VCr7Si [R3] by ML-DFT-PBEsol => intrinsic resistivity at 300 K 48 uOhm cm
orthorhombic Mg8B5N10I [Imma], Be substituting for B (Be(B)) by ML-hybrid DFT (HSE06) (remark: further charges may be stable) => (−/0) acceptor level above the valence band 1.07 eV
hexagonal InMo2C [P63/mmc] by ML-DFT (r2SCAN) => intraband plasma frequency 4.88 eV
rhombohedral Cs3Si4Mo3P9O37 [R-3m] by ML-r2SCAN+U (remark: without LO-TO splitting) => ω_max(Γ) 1302 cm-1
Ca3Pt on a-ZrO2 by ML-DFT (r2SCAN) (remark: a learned potential made the glass) => W_sep (unrelaxed) 2.91 J/m2
monoclinic Na2MgSe4 [P21/c] by ML-r2SCAN+rVV10 => bulk modulus 29.0 GPa
ZnCdS2 [R3m] by ML-HSE06+D3 => total (electronic + ionic) dielectric constant 8.5
Ni(001) on Ta3N5(110) (pseudobrookite structure) by ML-r2SCAN+rVV10 with HSE06 band edges => Schottky barrier to the conduction band 0.52 eV
rhombohedral Pd4Co5Zn [R-3m] by ML-DFT (r2SCAN) => bulk modulus 182 GPa
VN/Ge(001) interface by ML-DFT (r2SCAN) => interface energy per unit area 1.02 J/m2
MgCu4Si8O22 [P1] by ML-hybrid DFT (HSE06) => predicted electronic band gap 1.75 eV
Nb4P3N [Pmm2] by ML-DFT (r2SCAN) => intrinsic resistivity at 300 K 35.1 uOhm cm